These calculated values have been blurred a little, so none is exact

| compound | space group | system | functional | remark | result |
|---|---|---|---|---|---|
| bixbyite In2O3 | - | single Hf atom replacing In next to an interstitial F atom | approximate HSE06 | Hf_In–F_i can rearrange into a lower defect; F_i can rearrange into a lower defect | pair binding energy (Hf_In(+1) + F_i(-1) → Hf_In–F_i(0)) 0.55 eV |
| alpha-Al2O3 | R-3c | substitutional Ca on the Al site adjacent to the Ge_Al substitutional defect | approximate HSE06 | some electrons of Ca_Al–Ge_Al(-3) may be the host's own; some electrons of Ca_Al–Ge_Al(-4) may be the host's own | -3/-4 charge-state transition energy above the VBM 8.26 eV |
| silicon | - | S substituting for Si with the Zn-on-Si substitution as its nearest neighbour | approximate HSE06 | - | binding energy (positive if they attract) (Fermi level at mid-gap) 2.96 eV |
| monoclinic HfO2 | - | Ti-on-Hf substitution adjacent to the Sr_Hf substitutional defect | approximate HSE06 | the host may rearrange around Sr_Hf–Ti_Hf(+1); a lower state of Sr_Hf–Ti_Hf(+1) may be missing; the host may rearrange around Sr_Hf–Ti_Hf(0) | +1/0 ionization level above the VBM 0.26 eV |
| wurtzite BeO | - | B atom occupying a Be site paired with a F atom occupying an O site | approximate HSE06 | B_Be–F_O can rearrange into a lower defect | (0/-1) level measured from the valence band maximum 7.94 eV |
| AlAs | F-43m | Zr_Al bound to a nearest-neighbour Al vacancy with charge -2, zinc-blende | approximate HSE06 | - | migration energy (in all three dimensions) 2.05 eV |
| AlN | - | In interstitial, q = +1, wurtzite | approximate r2SCAN | r2SCAN's barrier changed by +0.47 eV from the smaller supercell to the larger, so it may not be converged in the cell's size | migration energy (within the (0 0 1) plane) 0.73 eV |
| Hf0.5Zr0.5O2 in hafnia's polar orthorhombic form, with Hf and Zr in alternate (001) planes | - | Al_Hf-Sr_Hf complex | approximate HSE06 | the host may rearrange around Al_Hf–Sr_Hf(0) | binding energy in the neutral charge state 1.86 eV |